# Predictions of a model fitted to DFT (not first-principles results)

AlZrON glass (23.1 at.% Al, 18.9 at.% Zr, 29.6 at.% O and 28.5 at.% N) | ML-r2SCAN+rVV10 (remark: a learned potential made the glass) | volumetric mass density: 4.39 g cm⁻³
non-crystalline Ni-B (11 at.% B, balance Ni) | ML-r2SCAN meta-GGA (remark: a learned potential made the glass) | volumetric mass density: 8.73 g cm⁻³
ZrHfYLaON glass (16.5 at.% Zr, 7.9 at.% Hf, 5.7 at.% Y, 5.7 at.% La, 60.3 at.% O and 3.8 at.% N) | ML-r2SCAN+rVV10 (remark: a learned potential made the glass) | volumetric mass density: 6.44 g cm⁻³
Ta-Al-B-O glass (cation ratio Ta:Al:B = 82:14:4) | ML-r2SCAN+rVV10 (remark: a learned potential made the glass) | volumetric mass density: 6.88 g cm⁻³
amorphous Ta39Nb33W28 oxide | ML-r2SCAN+rVV10 (remark: a learned potential made the glass) | volumetric mass density: 5.54 g cm⁻³
tantalum lutetium yttrium oxide glass (Ta0.69Lu0.2Y0.11O2.19) | ML-r2SCAN+rVV10 (remark: a learned potential made the glass) | volumetric mass density: 7.85 g cm⁻³
zinc tin magnesium oxide glass (Zn0.41Sn0.37Mg0.22O1.37) | ML-r2SCAN+rVV10 (remark: a learned potential made the glass) | volumetric mass density: 5.67 g cm⁻³
ScAlON glass (21.1 at.% Sc, 21.1 at.% Al, 46.8 at.% O and 11 at.% N) | ML-r2SCAN+rVV10 (remark: a learned potential made the glass) | volumetric mass density: 3.47 g cm⁻³